In on Sn's site in Mg2SnGeP4 [I-4] was studied in ML-r2SCAN with HSE06 band edges (remark: further charges may be stable), where its (0/-) thermodynamic transition level above the valence band edge equals 0.2 eV. Pd4AuCd [C2/m, monoclinic] was studied in ML-r2SCAN+rVV10, where its rigidity modulus equals 48 GPa. Gd2PtAl6Si4 [R-3m, rhombohedral] was studied in ML-r²SCAN, where its Drude plasma energy ħΩ_p equals 3.9 eV. Within ML-HSE06 + spin-orbit coupling, AlAs0.75Sb0.25/ZnTe on GaSb(110) (remark: this method failed a lab check) is found to have a conduction band offset (second layer relative to the first layer) of 0.6 eV.